Surrogate-model predictions

With ML-r²SCAN+rVV10, we obtain for P42/nmc Nb4O5(100) on I4/mcm W5Si3(100) a work of separation of 2.66 J/m². With ML-r²SCAN+rVV10, we obtain for Ir (001) deposited on MoSi-terminated Mo3Si (001) (remark: this method has passed no lab check, and failed one on pairs that react) a work of separation of 5.35 J/m². Calculations on K (110) deposited on Al-terminated LiAlO2 (101) with ML-r²SCAN+rVV10 (remark: this method failed a lab check: a work of adhesion's change between two substrates) yield a work of separation of 0.9 J/m². Calculations on Ti2AlC (0001) on a K2Pt (111) substrate with ML-r²SCAN+rVV10 (remark: this method failed a lab check: work of separation) yield a work of separation of 2.15 J/m². Calculations on K(110) on RhSi(110) (FeSi structure) with ML-r²SCAN+rVV10 (remark: this method has passed no lab check, and failed one on pairs that react) yield a work of separation of 1.28 J/m². Calculations on Al (001) deposited on Sn-terminated Ti2SnC (0001) with ML-r²SCAN+rVV10 (remark: this method has passed no lab check, and failed one on pairs that react) yield a work of separation of 1.81 J/m². With ML-r²SCAN+rVV10, we obtain for C2/m CoGe(110) on P-1 Nb2Se9(001) (remark: this method failed a lab check: work of separation) a work of separation of 1.25 J/m². With ML-r²SCAN+rVV10, we obtain for Fd-3m Ti2C(100) on P-4m2 AlInAs2(001) [zincblende (100)] (remark: this method failed a lab check: work of separation) a work of separation of 2.21 J/m². With ML-r²SCAN+rVV10, we obtain for Bi2In4S9 (001) on a KZnF3 (110) substrate a work of separation of 0.84 J/m². Calculations on Fe (110) on a Mo5Si3 (110) substrate with ML-r²SCAN+rVV10 yield a work of separation of 4.58 J/m². With ML-r²SCAN+rVV10, we obtain for InTe (110) on an YF3 (010) substrate (remark: this method failed a lab check: work of separation) a work of separation of 0.4 J/m². Calculations on PrScO3 (100) on a LiBr (100) substrate with ML-r²SCAN+rVV10 yield a work of separation of 0.65 J/m².